At the ML model of a dielectric-dependent hybrid with spin–orbit coupling level, the SrZr0.75Sn0.25O3/PbSnO3 heterojunction grown on Y0.5Bi0.5LuO3(001) (remark: this method failed a lab check) shows a ΔEv (SrZr0.75Sn0.25O3 relative to PbSnO3) of -1.02 eV.
According to an ML model of a dielectric-dependent hybrid with spin–orbit coupling, the β-Ga2O3/β-(Al0.75Ga0.25)2O3 heterojunction grown on β-Ga2O3(010) (remark: this method failed a lab check) has a ΔEv (β-Ga2O3 relative to β-Al1.5Ga0.5O3) of 0.13 eV.
At the ML model of a dielectric-dependent hybrid with spin–orbit coupling level, β-Al1.5In0.5O3/β-Al0.5In0.25Ga1.25O3 on β-Al0.75Ga1.25O3(001) (remark: this method failed a lab check) shows a ΔEv (β-Al1.5In0.5O3 relative to β-Al0.5In0.25Ga1.25O3) of -0.29 eV.
At the ML model of a dielectric-dependent hybrid with spin–orbit coupling level, the KTa0.25Nb0.75O3/Ba0.5Sr0.5TiO3 heterojunction grown on BiSc0.75In0.25O3(001) (remark: this method failed a lab check) shows a ΔEv (KTa0.25Nb0.75O3 relative to Ba0.5Sr0.5TiO3) of -0.15 eV.
At the ML model of a dielectric-dependent hybrid with spin–orbit coupling level, the La0.5Bi0.5Sc0.5In0.5O3/CaSn0.5Ge0.5O3 heterojunction grown on SrTiO3(001) (remark: this method failed a lab check) shows a ΔEv (La0.5Bi0.5Sc0.5In0.5O3 relative to CaSn0.5Ge0.5O3) of 1.53 eV.
At the ML model of a dielectric-dependent hybrid with spin–orbit coupling level, the KNbO3/KTa0.75Nb0.25O3 heterojunction grown on BiAl0.25Sc0.75O3(001) (remark: this method failed a lab check) shows a ΔEv (KNbO3 relative to KTa0.75Nb0.25O3) of 0.17 eV.
According to an ML model of a dielectric-dependent hybrid with spin–orbit coupling, the PbHfO3/Sr0.5Pb0.5ZrO3 heterojunction grown on Ba0.5Pb0.5HfO3(001) (remark: this method failed a lab check) has a ΔEv (PbHfO3 relative to Sr0.5Pb0.5ZrO3) of -0.05 eV.
According to an ML model of a dielectric-dependent hybrid with spin–orbit coupling, the CaSnO3/NaNbO3 heterojunction grown on SrTiO3(001) (remark: this method failed a lab check) has a ΔEv (CaSnO3 relative to NaNbO3) of -0.63 eV.
At the ML model of a dielectric-dependent hybrid with spin–orbit coupling level, the NaTa0.5Sb0.5O3/LaAlO3 heterojunction grown on NdGaO3(001) (remark: this method failed a lab check) shows a ΔEv (NaTa0.5Sb0.5O3 relative to LaAlO3) of -0.66 eV.
According to an ML model of a dielectric-dependent hybrid with spin–orbit coupling, the KTaO3/Ba0.5Pb0.5SnO3 heterojunction grown on BiLuO3(001) (remark: this method failed a lab check) has a ΔEv (KTaO3 relative to Ba0.5Pb0.5SnO3) of 0.10 eV.
At the ML model of a dielectric-dependent hybrid with spin–orbit coupling level, β-AlGaO3/β-AlIn0.5Ga0.5O3 on β-AlGaO3(010) (remark: this method failed a lab check) shows a ΔEv (β-AlGaO3 relative to β-AlIn0.5Ga0.5O3) of -0.04 eV.
At the ML model of a dielectric-dependent hybrid with spin–orbit coupling level, β-Al1.25Ga0.75O3/β-Al0.75In0.5Ga0.75O3 on β-AlIn0.25Ga0.75O3(−201) (remark: this method failed a lab check) shows a ΔEv (β-Al1.25Ga0.75O3 relative to β-Al0.75In0.5Ga0.75O3) of -0.60 eV.
At the ML model of a dielectric-dependent hybrid with spin–orbit coupling level, the β-Al1.25In0.25Ga0.5O3/β-(Al0.125Ga0.875)2O3 heterojunction grown on β-AlIn0.25Ga0.75O3(001) (remark: this method failed a lab check) shows a ΔEv (β-Al1.25In0.25Ga0.5O3 relative to β-Al0.25Ga1.75O3) of -0.21 eV.
According to an ML model of a dielectric-dependent hybrid with spin–orbit coupling, the β-Al0.75In0.5Ga0.75O3/β-Al0.75In0.25GaO3 heterojunction grown on β-Al0.75In0.25GaO3(010) (remark: this method failed a lab check) has a ΔEv (β-Al0.75In0.5Ga0.75O3 relative to β-Al0.75In0.25GaO3) of 0.03 eV.
At the ML model of a dielectric-dependent hybrid with spin–orbit coupling level, the BiScO3/Sr0.5Ca0.5TiO3 heterojunction grown on LSAT(001) (remark: this method failed a lab check) shows a ΔEv (BiScO3 relative to Sr0.5Ca0.5TiO3) of 0.93 eV.
According to an ML model of a dielectric-dependent hybrid with spin–orbit coupling, the KTa0.75Sb0.25O3/PbZrO3 heterojunction grown on PbTiO3(001) (remark: this method failed a lab check) has a ΔEv (KTa0.75Sb0.25O3 relative to PbZrO3) of -1.33 eV.
According to an ML model of a dielectric-dependent hybrid with spin–orbit coupling, the BiScO3/KTa0.5Sb0.5O3 heterojunction grown on Ca0.5Pb0.5Zr0.5Sn0.5O3(001) (remark: this method failed a lab check) has a ΔEv (BiScO3 relative to KTa0.5Sb0.5O3) of 1.03 eV.
According to an ML model of a dielectric-dependent hybrid with spin–orbit coupling, the Sr0.5Pb0.5Sn0.75Ti0.25O3/Sr0.5Pb0.5SnO3 heterojunction grown on LaInO3(001) (remark: this method failed a lab check) has a ΔEv (Sr0.5Pb0.5Sn0.75Ti0.25O3 relative to Sr0.5Pb0.5SnO3) of 0.16 eV.
At the ML model of a dielectric-dependent hybrid with spin–orbit coupling level, the β-AlGaO3/β-Al0.75In0.25GaO3 heterojunction grown on β-AlIn0.25Ga0.75O3(001) (remark: this method failed a lab check) shows a ΔEv (β-AlGaO3 relative to β-Al0.75In0.25GaO3) of -0.09 eV.
According to an ML model of a dielectric-dependent hybrid with spin–orbit coupling, the PbSnO3/LaInO3 heterojunction grown on BiScO3(001) (remark: this method failed a lab check) has a ΔEv (PbSnO3 relative to LaInO3) of 0.42 eV.
At the ML model of a dielectric-dependent hybrid with spin–orbit coupling level, the La0.5Bi0.5Ga0.75Sc0.25O3/LaGa0.25Sc0.75O3 heterojunction grown on GdScO3(001) (remark: this method failed a lab check) shows a ΔEv (La0.5Bi0.5Ga0.75Sc0.25O3 relative to LaGa0.25Sc0.75O3) of 0.66 eV.
According to an ML model of a dielectric-dependent hybrid with spin–orbit coupling, the β-Al0.75In0.5Ga0.75O3/β-AlIn0.25Ga0.75O3 heterojunction grown on β-Ga2O3(010) (remark: this method failed a lab check) has a ΔEv (β-Al0.75In0.5Ga0.75O3 relative to β-AlIn0.25Ga0.75O3) of 0.12 eV.
According to an ML model of a dielectric-dependent hybrid with spin–orbit coupling, the LaScO3/YAl0.75Sc0.25O3 heterojunction grown on NaNbO3(001) (remark: this method failed a lab check) has a ΔEv (LaScO3 relative to YAl0.75Sc0.25O3) of 0.24 eV.
According to an ML model of a dielectric-dependent hybrid with spin–orbit coupling, PbTiO3/BiAl0.25Sc0.75O3 on NaSbO3(001) (remark: this method failed a lab check) has a ΔEv (PbTiO3 relative to BiAl0.25Sc0.75O3) of 0.21 eV.
According to an ML model of a dielectric-dependent hybrid with spin–orbit coupling, the β-AlIn0.5Ga0.5O3/β-Al0.5In0.5GaO3 heterojunction grown on β-Al1.25Ga0.75O3(010) (remark: this method failed a lab check) has a ΔEv (β-AlIn0.5Ga0.5O3 relative to β-Al0.5In0.5GaO3) of -0.26 eV.
At the ML model of a dielectric-dependent hybrid with spin–orbit coupling level, PbTiO3/BaSnO3 on LaInO3(001) (remark: this method failed a lab check) shows a ΔEv (PbTiO3 relative to BaSnO3) of 1.49 eV.
According to an ML model of a dielectric-dependent hybrid with spin–orbit coupling, the Sr0.5Pb0.5TiO3/BiAlO3 heterojunction grown on KTaO3(001) (remark: this method failed a lab check) has a ΔEv (Sr0.5Pb0.5TiO3 relative to BiAlO3) of 0.46 eV.
At the ML model of a dielectric-dependent hybrid with spin–orbit coupling level, β-Al0.75In0.25GaO3/β-Al1.25In0.25Ga0.5O3 on β-Al1.25Ga0.75O3(010) (remark: this method failed a lab check) shows a ΔEv (β-Al0.75In0.25GaO3 relative to β-Al1.25In0.25Ga0.5O3) of 0.20 eV.
At the ML model of a dielectric-dependent hybrid with spin–orbit coupling level, the KTa0.5Sb0.5O3/LaScO3 heterojunction grown on SrTiO3(001) (remark: this method failed a lab check) shows a ΔEv (KTa0.5Sb0.5O3 relative to LaScO3) of -0.72 eV.
According to an ML model of a dielectric-dependent hybrid with spin–orbit coupling, the CaSn0.75Ge0.25O3/SrTiO3 heterojunction grown on KTaO3(001) (remark: this method failed a lab check) has a ΔEv (CaSn0.75Ge0.25O3 relative to SrTiO3) of -0.93 eV.
At the ML model of a dielectric-dependent hybrid with spin–orbit coupling level, the YScO3/BaHf0.75Ti0.25O3 heterojunction grown on AgTaO3(001) (remark: this method failed a lab check) shows a ΔEv (YScO3 relative to BaHf0.75Ti0.25O3) of 0.23 eV.
At the ML model of a dielectric-dependent hybrid with spin–orbit coupling level, β-Al0.75In0.25GaO3/β-Al0.75Ga1.25O3 on β-Al1.25Ga0.75O3(001) (remark: this method failed a lab check) shows a ΔEv (β-Al0.75In0.25GaO3 relative to β-Al0.75Ga1.25O3) of 0.09 eV.